Estimates from a network trained on simulations for known or invented materials (not first-principles results)

formula, symmetry, system, method, work function [eV]
TaCrAl, "P6̄2m, #189", (101̄0) facet, ML-r²SCAN, 4.28